Estimated by a model fitted to DFT

surrogate r2SCAN predicts that Hf migration by the interstitial mechanism in Cu2O (space group Pn-3m) (cuprite, charge +4) has a migration barrier of 1.28 eV.

surrogate HSE06 predicts that interstitial nitrogen diffusion in α-quartz SiO$_{2}$ (space group P3$_{2}$21) (1+ charge state) has a migration barrier of 1.74 eV.

surrogate r2SCAN gives vacancy-assisted diffusion of substitutional iron on beryllium sites in wurtzite BeO (space group P6$_{3}$mc) (3- charge state) a migration barrier of 1.92 eV.

estimated HSE06 predicts that N migration by the vacancy mechanism in CaF2 (space group Fm-3m) (fluorite-type, on F's site, paired with a vacancy of F, charge -1) has a migration barrier of 1.45 eV.

ML-predicted HSE06 gives interstitial tungsten diffusion in zircon-type HfSiO$_{4}$ (space group I4$_{1}$/amd) (neutral charge state) a migration barrier of 1.29 eV.

ML-predicted r2SCAN gives Nb migration by the interstitial mechanism in BN (space group P63/mmc) (hexagonal, charge +1) a migration barrier of 0.3 eV.

estimated HSE06 predicts that Mo migration by the interstitial mechanism in ZnO (space group P63mc) (wurtzite, charge +3) has a migration barrier of 1.28 eV.

ML-r2SCAN predicts that interstitial beryllium diffusion in zircon-type ZrSiO$_{4}$ (space group I4$_{1}$/amd) (2+ charge state) has a migration barrier of 0.35 eV.

ML-HSE06 gives interstitial platinum diffusion in zinc-blende CdTe (space group F$\bar{4}$3m) (neutral charge state) a migration barrier of 0.7 eV.

ML-estimated r2SCAN gives interstitial tungsten diffusion in zinc-blende ZnS (space group F$\bar{4}$3m) (1+ charge state) a migration barrier of 0.97 eV.

surrogate HSE06 predicts that N migration by the interstitial mechanism in HfO2 (space group P21/c) (monoclinic, charge -1) has a migration barrier of 2.04 eV.

ML-estimated r2SCAN predicts that Sn migration by the interstitial mechanism in AlAs (space group F-43m) (zinc-blende, charge +2) has a migration barrier of 1.48 eV.

estimated HSE06 predicts that interstitial ruthenium diffusion in garnet Y$_{3}$Al$_{5}$O$_{12}$ (space group Ia$\bar{3}$d) (2+ charge state) has a migration barrier of 1.44 eV.

ML-predicted r2SCAN gives vacancy-assisted diffusion of substitutional aluminum on carbon sites in diamond-cubic C (space group Fd$\bar{3}$m) (neutral charge state) a migration barrier of 8.07 eV.

ML-estimated r2SCAN predicts that Bi migration by the vacancy mechanism in SiC (space group P63mc) (4H, on Si's site, paired with a vacancy of Si, charge 0) has a migration barrier of 5.28 eV.

ML-r2SCAN gives interstitial silicon diffusion in zinc-blende BAs (space group F$\bar{4}$3m) (2+ charge state) a migration barrier of 1.43 eV.